# A fitted model's guesses for known or invented materials (not calculations)

When LiZnTiWO6 (P-1) is calculated with ML-DFT-r2SCAN, the static dielectric constant is 28.9.
We ran ML-r2SCANh on Ba3Hg2S5 (No. 5) and found that its static dielectric constant is 15.1.
We ran ML-DFT-r2SCAN on FeCO2 (No. 14) and found that its static dielectric constant is 8.8.
We ran ML-HSE06+D3 on Al2SiS (No. 122) and found that its static dielectric constant is 11.2.
We ran ML-r2SCAN and r2SCAN+rVV10 on Hg5Cu4Zn6Ge5Te20 (No. 2) and found that its static dielectric constant is 17.7.
We ran ML-DFT-r2SCAN on YGd3O6 (No. 206) and found that its static dielectric constant is 14.0.
We ran ML-DFT-r2SCAN on Zn5SeS4 (No. 82) and found that its static dielectric constant is 8.8.
We ran ML-r2SCAN and HSE06 on Ge2TeI2 (R-3m) and found that its static dielectric constant is 85.
When LiClO2·3H2O (No. 2) is calculated with ML-r2SCAN and r2SCAN+rVV10, the static dielectric constant is 4.54.
We ran ML-DFT-r2SCAN on Tl3IN2O12 (P21212) and found that its static dielectric constant is 13.8.
When Nb4Sr5O15 (No. 165) is calculated with ML-DFT-r2SCAN, the static dielectric constant is 60.7.
We ran ML-DFT-r2SCAN on AlLiB2S5 (No. 15) and found that its static dielectric constant is 6.05.
We ran ML-DFT-r2SCAN on NbAl31O48 (No. 146) and found that its static dielectric constant is 10.9.
When FeLuSe2BrO10 (No. 176) is calculated with ML-r2SCAN+U+rVV10 and PBEsol+U, the static dielectric constant is 9.8.
We ran ML-r2SCAN and r2SCAN+rVV10 on KNa2Sb (Pbca) and found that its static dielectric constant is 13.0.
We ran ML-DFT-r2SCAN on W3Zn2O8 (No. 186) and found that its static dielectric constant is 12.8.
We ran ML-DFT-r2SCAN on Cr3Bi10O24 (No. 5) and found that its static dielectric constant is 28.5.
We ran ML-DFT-r2SCAN on VSbSe4O12 (No. 4) and found that its static dielectric constant is 9.4.
When U2Ba2S7 (No. 74) is calculated with ML-r2SCAN+U and HSE06, the static dielectric constant is 19.1.
When Ba(BCl4)2 (P-3m1) is calculated with ML-r2SCAN and r2SCAN+rVV10, the static dielectric constant is 4.67.
When SnF2 (No. 62) is calculated with ML-r2SCAN and r2SCAN+rVV10, the static dielectric constant is 31.6.
When Ca2CuO2I2 (P4/mnc) is calculated with ML-DFT-r2SCAN, the static dielectric constant is 11.9.
We ran ML-r2SCAN and r2SCAN+rVV10 on Ga2Ti3P4Se18 (No. 5) and found that its static dielectric constant is 11.4.
When Ga2Mn3Se6 (No. 146) is calculated with ML-DFT-r2SCAN, the static dielectric constant is 9.6.